ML-r²SCAN+rVV10 with HSE06 band edges predicts that Ru(0001) bonded to M′-fergusonite-type YTaO4(010) has an electron barrier of 1.28 eV. ML-r²SCAN+rVV10 with HSE06 band edges gives Cr(110) bonded to rutile-type MgF2(101) an electron barrier of 2.92 eV. ML-r²SCAN+rVV10 with HSE06 band edges gives Au(111) on YTaO4(010) (M′-fergusonite structure) an electron barrier of 1.93 eV. ML-r²SCAN+rVV10 with HSE06 band edges predicts that Cd(0001) bonded to rock salt-type ScN(001) has an electron barrier of -0.22 eV. ML-r²SCAN+rVV10 with HSE06 band edges gives Sb(0001) bonded to scheelite-type BaWO4(001) an electron barrier of 2.57 eV. ML-r²SCAN+rVV10 with HSE06 band edges predicts that Ga(010) on SnO2(100) (rutile structure) has an electron barrier of -0.55 eV. ML-r²SCAN+rVV10 with HSE06 band edges gives Au(111) bonded to X1 oxyorthosilicate-type La2SiO5(−101) an electron barrier of 3.69 eV. ML-r²SCAN+rVV10 with HSE06 band edges gives Pb(111) bonded to orthorhombic perovskite-type LaScO3(010) an electron barrier of 2.66 eV. ML-r²SCAN+rVV10 with HSE06 band edges gives CuZn(110) bonded to rutile-type SnO2(110) an electron barrier of -0.21 eV. ML-r²SCAN+rVV10 with HSE06 band edges gives In(101) bonded to Si3N4(0001) (α-silicon nitride type) an electron barrier of 3.89 eV. ML-r²SCAN+rVV10 with HSE06 band edges predicts that Au(111) bonded to fluorite-type BaF2(111) has an electron barrier of 4.52 eV. ML-r²SCAN+rVV10 with HSE06 band edges gives Sr(111) bonded to rock salt-type KCl(110) an electron barrier of 0.96 eV. ML-r²SCAN+rVV10 with HSE06 band edges predicts that Pd(001) bonded to wurtzite-type GaN(11−20) has an electron barrier of 1.63 eV. ML-r²SCAN+rVV10 with HSE06 band edges predicts that In(101) bonded to Zr-terminated orthorhombic perovskite-type SrZrO3(101) has an electron barrier of 1.62 eV. ML-r²SCAN+rVV10 with HSE06 band edges predicts that Mg(0001) on KBr(001) (rock salt structure) has an electron barrier of 2.21 eV. ML-r²SCAN+rVV10 with HSE06 band edges predicts that TiAl(101) bonded to orthorhombic perovskite-type CaZrO3(001) has an electron barrier of 1.02 eV. ML-r²SCAN+rVV10 with HSE06 band edges gives Ni(111) bonded to orthorhombic perovskite-type CaTiO3(001) an electron barrier of 0.29 eV. ML-r²SCAN+rVV10 with HSE06 band edges gives Os(0001) bonded to wurtzite-type GaN(10−10) an electron barrier of 1.50 eV. ML-r²SCAN+rVV10 with HSE06 band edges predicts that CuAu(101) bonded to orthorhombic perovskite-type CaZrO3(001) has an electron barrier of 2.24 eV. ML-r²SCAN+rVV10 with HSE06 band edges gives CuZn(110) bonded to rhombohedral trifluoride-type AlF3(10−10) an electron barrier of 2.45 eV. ML-r²SCAN+rVV10 with HSE06 band edges predicts that Na(110) bonded to lithiophosphate-type Li3PO4(110) has an electron barrier of 2.92 eV. ML-r²SCAN+rVV10 with HSE06 band edges gives RuAl(110) bonded to scheelite-type CaMoO4(001) an electron barrier of 0.71 eV. ML-r²SCAN+rVV10 with HSE06 band edges predicts that Sr(001) bonded to zabuyelite-type Li2CO3(001) has an electron barrier of 1.27 eV. ML-r²SCAN+rVV10 with HSE06 band edges predicts that Co(0001) on Al2SiO5(001) (andalusite structure) has an electron barrier of 3.65 eV. ML-r²SCAN+rVV10 with HSE06 band edges gives Bi(0001) bonded to Sr-terminated orthorhombic perovskite-type SrZrO3(101) an electron barrier of 2.92 eV. ML-r²SCAN+rVV10 with HSE06 band edges predicts that CuAu(101) bonded to rutile-type SnO2(100) has an electron barrier of -0.32 eV. ML-r²SCAN+rVV10 with HSE06 band edges predicts that Cu(111) bonded to scheelite-type SrMoO4(112) has an electron barrier of 1.09 eV. ML-r²SCAN+rVV10 with HSE06 band edges gives Sc(0001) bonded to SiO2(111) (α-cristobalite type) an electron barrier of 3.06 eV. ML-r²SCAN+rVV10 with HSE06 band edges predicts that TiN(001) bonded to scheelite-type CaWO4(112) has an electron barrier of 0.61 eV. ML-r²SCAN+rVV10 with HSE06 band edges gives K(110) bonded to SiO2(100) (rutile type) an electron barrier of 0.91 eV. ML-r²SCAN+rVV10 with HSE06 band edges predicts that Cr(110) on GeO2(0001) (quartz structure) has an electron barrier of 0.93 eV. ML-r²SCAN+rVV10 with HSE06 band edges gives Pd(001) bonded to wurtzite-type BeO(10−10) an electron barrier of 5.83 eV.